Machine-learning estimates for known or invented materials:

formula; method; remark; result
β-(AlxGa1−x)2O3 (x = 0.625)–β-AlxIn1−xGaO3 (x = 0.5) heterointerface, strained to β-Al0.25Ga1.75O3 (−201); an ML model of a dielectric-dependent hybrid + spin-orbit coupling; this method failed a lab check; band offset VBM(β-Al1.25Ga0.75O3) − VBM(β-Al0.5In0.5GaO3) -0.7 eV
Na0.5Ag0.5Ta0.5Nb0.5O3/YScO3 on LaScO3(001); an ML model of a dielectric-dependent hybrid + spin-orbit coupling; this method failed a lab check; band offset VBM(Na0.5Ag0.5Ta0.5Nb0.5O3) − VBM(YScO3) 0.5 eV
calcium stannate–BaxSr1−xTiO3 (x = 0.5) heterointerface, strained to PbTiO3 (001); an ML model of a dielectric-dependent hybrid + spin-orbit coupling; this method failed a lab check; band offset VBM(CaSnO3) − VBM(Ba0.5Sr0.5TiO3) -1.1 eV
sodium antimonate–Sr0.5Ca0.5Zr0.25Sn0.75O3 heterointerface, strained to PbTiO3 (001); an ML model of a dielectric-dependent hybrid + spin-orbit coupling; this method failed a lab check; band offset VBM(NaSbO3) − VBM(Sr0.5Ca0.5Zr0.25Sn0.75O3) -0.1 eV
BaxSr1−xHfO3 (x = 0.5)–strontium hafnate heterointerface, strained to AgTa0.25Sb0.75O3 (001); an ML model of a dielectric-dependent hybrid + spin-orbit coupling; this method failed a lab check; band offset VBM(Ba0.5Sr0.5HfO3) − VBM(SrHfO3) 0.1 eV
CaSnxGe1−xO3 (x = 0.5)–calcium titanate heterointerface, strained to SrTiO3 (001); an ML model of a dielectric-dependent hybrid + spin-orbit coupling; this method failed a lab check; band offset VBM(CaSn0.5Ge0.5O3) − VBM(CaTiO3) -0.7 eV
LaAlxSc1−xO3 (x = 0.5)–potassium tantalate heterointerface, strained to AgTa0.25Nb0.75O3 (001); an ML model of a dielectric-dependent hybrid + spin-orbit coupling; this method failed a lab check; band offset VBM(LaAl0.5Sc0.5O3) − VBM(KTaO3) 0.1 eV
Sr0.5Pb0.5ZrO3/PbTiO3 on Sr0.5Pb0.5Zr0.25Ge0.75O3(001); an ML model of a dielectric-dependent hybrid + spin-orbit coupling; this method failed a lab check; band offset VBM(Sr0.5Pb0.5ZrO3) − VBM(PbTiO3) -0.1 eV
yttrium indium oxide–KxNa1−xSbO3 (x = 0.5) heterointerface, strained to PbSnO3 (001); an ML model of a dielectric-dependent hybrid + spin-orbit coupling; this method failed a lab check; band offset VBM(YInO3) − VBM(K0.5Na0.5SbO3) 0.4 eV
β-Al0.75In0.25GaO3/β-Al2O3 on β-AlIn0.25Ga0.75O3(010); an ML model of a dielectric-dependent hybrid + spin-orbit coupling; this method failed a lab check; band offset VBM(β-Al0.75In0.25GaO3) − VBM(β-Al2O3) 0.2 eV
LaAlxY1−xO3 (x = 0.25)–sodium niobate heterointerface, strained to PrScO3 (001); an ML model of a dielectric-dependent hybrid + spin-orbit coupling; this method failed a lab check; band offset VBM(LaAl0.25Y0.75O3) − VBM(NaNbO3) -0.2 eV
β-Al0.5In0.25Ga1.25O3–β-Al1.25In0.25Ga0.5O3 heterointerface, strained to β-Al1.5In0.5O3 (010); an ML model of a dielectric-dependent hybrid + spin-orbit coupling; this method failed a lab check; band offset VBM(β-Al0.5In0.25Ga1.25O3) − VBM(β-Al1.25In0.25Ga0.5O3) 0.3 eV